Surrogate-model predictions

ML-predicted r²SCAN+rVV10 gives GdFeO3-type SrRuO3 (100)/cubic ScPtSb (110) (remark: this method failed a lab check: work of separation) an interface separation energy of 1.9 J m-2.

ML-predicted r²SCAN+rVV10 predicts that monoclinic BiO2 (111)/cubic Si (111) has an interface separation energy of 4.9 J m-2.

ML-predicted r²SCAN+rVV10 predicts that hexagonal AlB2 (0001)/body-centered cubic W (110) has an interface separation energy of 5.1 J m-2.

ML-predicted r²SCAN+rVV10 predicts that Im-3m W(110) on Cmcm CrB(021) has an interface separation energy of 6.2 J m-2.

ML-predicted r²SCAN+rVV10 gives trigonal Mg3Sb2 (10-11)/tetragonal BaS3 (100) an interface separation energy of 0.6 J m-2.

ML-predicted r²SCAN+rVV10 predicts that a film of TiN (001) on rutile-structured RuO2 (110) (remark: this method has passed no lab check, and failed one on pairs that react) has a work of interfacial separation per unit area of 2.7 J m-2.

ML-predicted r²SCAN+rVV10 predicts that α-Ti2Se (010)/trigonal Er2O2Se (0001) (remark: this method failed a lab check: work of separation) has an interface separation energy of 1.9 J m-2.

ML-predicted r²SCAN+rVV10 gives P63/mcm Hf5Si3(10-10) on Pnma HfSi(001) an interface separation energy of 3.4 J m-2.

ML-predicted r²SCAN+rVV10 gives Mo(110) on SrF2(110) (fluorite structure) (remark: this method failed a lab check: a work of adhesion's change between two substrates) a work of interfacial separation per unit area of 0.5 J m-2.

ML-predicted r²SCAN+rVV10 gives P4/mmm FePt(101) on Fddd RuGa2(111) (remark: this method failed a lab check: work of separation) an interface separation energy of 2.9 J m-2.

ML-predicted r²SCAN+rVV10 predicts that L12-ordered CuAu3 (110)/hexagonal InGaO3 (0001) (remark: this method failed a lab check: work of separation) has an interface separation energy of 1.4 J m-2.

ML-predicted r²SCAN+rVV10 gives body-centered cubic Li (110)/rhombohedral AlF3 (01-12) (remark: this method failed a lab check: work of separation) an interface separation energy of 1.1 J m-2.

ML-predicted r²SCAN+rVV10 gives I222 Ag2BaSnSe4(001) on I41/a CaZnF4(001) an interface separation energy of 0.5 J m-2.

ML-predicted r²SCAN+rVV10 gives Fm-3m YSe(100) on Cmcm TiSi2(010) an interface separation energy of 2 J m-2.

ML-predicted r²SCAN+rVV10 gives Fm-3m ZrN(100) on C2/m NbAs2(20-1) an interface separation energy of 2.1 J m-2.

ML-predicted r²SCAN+rVV10 predicts that cubic Lu2Ti2O7 (100)/monoclinic TaON (100) has an interface separation energy of 1.8 J m-2.

ML-predicted r²SCAN+rVV10 predicts that P-3m1 SnS2(0001) on Fm-3m CaTe(100) has an interface separation energy of 0.3 J m-2.

ML-predicted r²SCAN+rVV10 predicts that cubic LaZn (100)/FeB-type TiB (001) has an interface separation energy of 3.1 J m-2.

ML-predicted r²SCAN+rVV10 predicts that hexagonal Zr (10-10)/tetragonal CaMoO4 (101) (remark: this method failed a lab check: work of separation) has an interface separation energy of 2 J m-2.

ML-predicted r²SCAN+rVV10 predicts that tetragonal GeO2 (100)/loellingite FeAs2 (010) has an interface separation energy of 0.6 J m-2.

ML-predicted r²SCAN+rVV10 predicts that FeB-type TiB (001)/zircon-type ZrSiO4 (110) (remark: this method failed a lab check: work of separation) has an interface separation energy of 1.8 J m-2.

ML-predicted r²SCAN+rVV10 predicts that fluorite-type PtIn2 (110)/orthorhombic TiSi (210) has an interface separation energy of 2 J m-2.

ML-predicted r²SCAN+rVV10 gives trigonal PtSe2 (0001)/rhombohedral Sr2NI (10-14) (remark: this method failed a lab check: work of separation) an interface separation energy of 0.5 J m-2.

ML-predicted r²SCAN+rVV10 predicts that tetragonal PbTiO3 (100)/tetragonal BaSrTi2O6 (110) [perovskite (100)] has an interface separation energy of 2.6 J m-2.

ML-predicted r²SCAN+rVV10 predicts that R-3m RbYS2(0001) on R-3m RbNdS2(0001) has an interface separation energy of 1.1 J m-2.

ML-predicted r²SCAN+rVV10 predicts that Pnma SrGd2O4(001) on F-43m BeTe(110) has an interface separation energy of 0.7 J m-2.

ML-predicted r²SCAN+rVV10 predicts that orthorhombic NiSi (011)/body-centered cubic V (110) has an interface separation energy of 4.3 J m-2.

ML-predicted r²SCAN+rVV10 gives a film of Ti (0001) on M′-fergusonite-structured YTaO4 (−111) (remark: this method failed a lab check: a work of adhesion's change between two substrates) a work of interfacial separation per unit area of 2.5 J m-2.

ML-predicted r²SCAN+rVV10 predicts that rhombohedral LiCoO2 (0001)/HfO2 (011) [Pbca] has an interface separation energy of 1.8 J m-2.

ML-predicted r²SCAN+rVV10 predicts that trigonal ZrTe2 (0001)/rhombohedral KErTe2 (0001) (remark: this method failed a lab check: work of separation) has an interface separation energy of 0.3 J m-2.

ML-predicted r²SCAN+rVV10 predicts that hexagonal Co (0001)/L12 NbRh3 (100) has an interface separation energy of 4.9 J m-2.

ML-predicted r²SCAN+rVV10 gives I41/amd YSi2(103) on Fm-3m Co2MnSi(211) an interface separation energy of 3.2 J m-2.